Hf$_{3}$CaC$_{3}$N [Pm$\bar{3}$m, #221] by ML-r2SCAN → K$_{0}$ 207 GPa
KTl$_{7}$Mo$_{2}$O$_{10}$ [Pm, #6] by ML-r2SCAN → K$_{0}$ 21.8 GPa
La2AlInGa4SbPd4 [P4mm] by ML-r2SCAN → K$_{0}$ 97 GPa
CuSi$_{2}$P$_{3}$ [Cmc2$_{1}$, #36] by ML-r2SCAN → K$_{0}$ 101 GPa